## Sr3In4Ga4 [Immm]
ML-DFT (r2SCAN) results
universal elastic anisotropy (A_U): 0.58

## trigonal CaY2Fe3P6Ru3 [P-3m1, no. 164]
ML-DFT (r2SCAN) results
ρλ along the worst axis: 79 ×10⁻¹⁶ Ω m²